intermetallic VZnAl [I-4, no. 82] | ML-r2SCAN meta-GGA | bulk resistivity times mean free path along the axis where the product is largest 32.3 ×10⁻¹⁶ Ω m²
Zn5Ga5Ni8As2P12 [R3, no. 146] | ML-r2SCAN meta-GGA | bulk resistivity times mean free path along the axis where the product is largest 56 ×10⁻¹⁶ Ω m²
PaSi2 (protactinium silicide) [P6422, no. 181] | ML-r2SCAN meta-GGA | bulk resistivity times mean free path along the axis where the product is largest 18.9 ×10⁻¹⁶ Ω m²
intermetallic Fe6Co2In [R3, no. 146] | ML-r2SCAN meta-GGA | bulk resistivity times mean free path along the axis where the product is largest 13.0 ×10⁻¹⁶ Ω m²
intermetallic CuMg7Al5 [Imm2, no. 44] | ML-r2SCAN meta-GGA | bulk resistivity times mean free path along the axis where the product is largest 16.0 ×10⁻¹⁶ Ω m²
Sr2Rh3ZnSi4 (strontium rhodium zinc silicide) [Pm, no. 6] | ML-r2SCAN meta-GGA | bulk resistivity times mean free path along the axis where the product is largest 31.6 ×10⁻¹⁶ Ω m²
HfZn3 [Pmmn] | ML-r2SCAN meta-GGA | bulk resistivity times mean free path along the axis where the product is largest 19.8 ×10⁻¹⁶ Ω m²
Si6FeAs2 [P-62m, no. 189] | ML-r2SCAN meta-GGA | bulk resistivity times mean free path along the axis where the product is largest 117 ×10⁻¹⁶ Ω m²
Sc5SbS4 [I4/m, no. 87] | ML-r²SCAN+rVV10 | bulk resistivity times mean free path along the axis where the product is largest 17.0 ×10⁻¹⁶ Ω m²
intermetallic CaMg2Ni3 [P63/mmc, no. 194] | ML-r2SCAN meta-GGA | bulk resistivity times mean free path along the axis where the product is largest 16.6 ×10⁻¹⁶ Ω m²
Lu3Rh2Ni2Ge4 (lutetium rhodium nickel germanide) [Immm, no. 71] | ML-r2SCAN meta-GGA | bulk resistivity times mean free path along the axis where the product is largest 28.3 ×10⁻¹⁶ Ω m²
intermetallic Zr4V5Mo3 [P-6m2, no. 187] | ML-r2SCAN meta-GGA | bulk resistivity times mean free path along the axis where the product is largest 19.4 ×10⁻¹⁶ Ω m²
Ca2Fe3PtP4 (calcium iron platinum phosphide) [P-4m2, no. 115] | ML-r2SCAN meta-GGA | bulk resistivity times mean free path along the axis where the product is largest 69 ×10⁻¹⁶ Ω m²
intermetallic ScPtIn5 [P4/mmm, no. 123] | ML-r2SCAN meta-GGA | bulk resistivity times mean free path along the axis where the product is largest 22.9 ×10⁻¹⁶ Ω m²
BaSr7Ni14As9P8 [Cm] | ML-r2SCAN meta-GGA | bulk resistivity times mean free path along the axis where the product is largest 62 ×10⁻¹⁶ Ω m²
intermetallic Nb4Co5 [I4/m, no. 87] | ML-r2SCAN meta-GGA | bulk resistivity times mean free path along the axis where the product is largest 23.5 ×10⁻¹⁶ Ω m²